Surrogate-model predictions

Compound	Space group	Case	Method	Binding energy when E_F lies at the host's own trapped hole's level [eV]
monoclinic HfO2	P21/c	complex of an In_Hf substitution and a P atom occupying a Hf site	estimated HSE06	0.49